Ag3Hf2F14 [I-42m] | ML-r2SCAN and HSE06 | centre of the most intense infrared absorption band 469 cm-1
GeMo2Se2S4 [R3] | ML-r2SCAN+rVV10 and r2SCAN | centre of the most intense infrared absorption band 342 cm-1
monoclinic BaRa2Ti2O7 [P21] | ML-PBEsol+U | centre of the most intense infrared absorption band 172 cm-1
rhombohedral MgAuScO3 [R-3m] | ML-DFT (r2SCAN) | centre of the most intense infrared absorption band 375 cm-1
monoclinic LiHgVO4 [C2] | ML-DFT (r2SCAN) | centre of the most intense infrared absorption band 753 cm-1
orthorhombic Ag2BaSnS4 [Pna21] | ML-DFT (r2SCAN) | centre of the most intense infrared absorption band 306 cm-1
monoclinic AgCoP2O7 [C2] | ML-r2SCAN+U and HSE06 | centre of the most intense infrared absorption band 994 cm-1
rhombohedral BaBeO2 [R-3c] | ML-r2SCAN and HSE06 | centre of the most intense infrared absorption band 965 cm-1